ML estimates for possibly hypothetical materials

Within ML-r2SCAN+rVV10, an ε-Cu15Si4 (110)/cubic Mo3Ge (100) junction (remark: this method failed a lab check) is found to have a W_sep of 3.85 J/m².